Machine-learning estimates, not calculations

ZnO, interstitial vanadium diffusion, net charge +4 by ML-estimated r²SCAN => migration barrier 1.38 eV